A fitted model's guesses for possibly hypothetical materials (not first-principles results).

formula; symmetry; case; method; remark; result
Mo1 Rb2 S1 Se2; C2/m, No. 12; -; ML-r²SCAN+rVV10; without LO-TO splitting; ω_max(Γ) 428 cm^-1
Lu3In3Br2F4; P21/c; -; ML-HSE06 hybrid DFT; -; predicted energy band gap 0.0 eV
amorphous La0.6Al0.4O1.29N0.14 on top of GaAs; -; -; ML-r²SCAN with hybrid band edges; "a learned potential made the glass; this method failed a lab check"; electron barrier height 1.9 eV
amorphous SiO2/HfO2 interface modified by an oxide layer of 75 at.% Ce and 25 at.% Bi on a cation basis; -; -; ML-r2SCAN meta-GGA; "a learned potential made the glass; this method failed a lab check; the HfO2 is largely crystalline"; ΔVth -0.55 V
N in the Al matrix (T = 450 K); -; -; ML-r2SCAN meta-GGA; -; grain-boundary segregation free energy ΔG_seg -0.4 eV
Al1 F6 Fe1; P2/c, No. 13; (001)-oriented surface; ML-r²SCAN+U; -; surface energy γ 0.8 J/m²
Be3 Cu2 Ge6 Hg3 P16; C2, No. 5; (22-1)-oriented surface; ML-r2SCAN meta-GGA; -; IP 5.2 eV
As1 Ba4 La1 S4; I4/m, No. 87; -; ML-r2SCAN meta-GGA; -; low-frequency dielectric constant 22
amorphous (Nb2O5)0.442(Al2O3)0.225(HfO2)0.333; -; -; ML-r2SCAN meta-GGA; a learned potential made the glass; static dielectric constant 17
Ba3 O12 Sr1 Ti4; I4mm, No. 107; vacancy-mediated O self-diffusion, ion charge: -2, path: the easiest; ML-HSE06 on a learned potential's paths; -; activation barrier for hopping 0.5 eV
Nb3In/N-terminated diamond(001) Schottky junction; -; -; ML-r2SCAN meta-GGA; -; γ_int 2.2 J/m²
Ag1 Pd6 W1; P4/mmm, No. 123; -; ML-r2SCAN meta-GGA; -; bare plasma frequency ωpl 3.4 eV